Surrogate-model predictions for possibly hypothetical materials.

[ML-r²SCAN with HSE06 band edges] Be4S3Se [P-4m2], N_S (remark: further charges may be stable): acceptor ionization energy (0/-1) = 0.32 eV
[ML-DD-RSH-CAM] Li2CdSnS4 [Pmn21], N on S's site (remark: further charges may be stable): acceptor ionization energy (0/-1) = 2.22 eV
[ML-HSE06] Ag2TiO2S [Cmc21], Ti vacancy (remark: further charges may be stable): acceptor ionization energy (0/-1) = 0.93 eV
[ML-HSE06] AlK3As2 [C2/c], Al_As (remark: further charges may be stable): acceptor ionization energy (0/-1) = 0.82 eV
[ML-r²SCAN with HSE06 band edges] AlCuGeS4 [I-4], Ga_Ge (remark: further charges may be stable): acceptor ionization energy (0/-1) = 0.65 eV
[ML-HSE06] post-aragonite barium carbonate, Cl_O (remark: further charges may be stable): acceptor ionization energy (0/-1) = 3.83 eV
[ML-HSE06] Ga2Si2O7 [C2/c], N on O's site (remark: further charges may be stable): acceptor ionization energy (0/-1) = 2.93 eV
[ML-r²SCAN with HSE06 band edges] silicon oxide phosphate [R-3], Si_i (remark: further charges may be stable): acceptor ionization energy (0/-1) = 5.92 eV